Machine-learning estimates (not simulated directly).

| formula | space group | system | method | remark | formation energy in the +2 charge state with the Fermi level at the valence band maximum [eV] |
|---|---|---|---|---|---|
| La2Hf2O7 | Fd-3m, #227 | N_O, under the most favorable growth conditions for the defect | ML-r2SCAN with HSE06 band edges | further charges may be stable | -1.2 |
| Sc6UO12 | R-3, #148 | V_Sc, under the most favorable growth conditions for the defect | ML-r2SCAN with HSE06 band edges | further charges may be stable | 2.9 |
| Cu2ZnSiSe2S2 | C2, #5 | V_Si, under the most favorable growth conditions for the defect | ML-r2SCAN with HSE06 band edges | further charges may be stable | 3.1 |
| Ba2SrO3 | Immm, #71 | N_O, under the most favorable growth conditions for the defect | ML-r2SCAN with HSE06 band edges | further charges may be stable | -0.8 |
| CuZn2IS4 | I-42m, #121 | V_S, under the most favorable growth conditions for the defect | ML-r2SCAN with HSE06 band edges | further charges may be stable | 1.1 |
| Ga7AlAs8 | F-43m | As on Al's site, in the growth that favours it most | ML-r2SCAN with HSE06 band edges | further charges may be stable | 0.3 |
| MgSe | F-43m, #216 | Bi_Se, under the most favorable growth conditions for the defect | ML-r2SCAN with HSE06 band edges | further charges may be stable | 0.2 |
| Ca6SnO8 | Fm-3m, #225 | S_O, under the most favorable growth conditions for the defect | ML-r2SCAN with HSE06 band edges | further charges may be stable | 0.2 |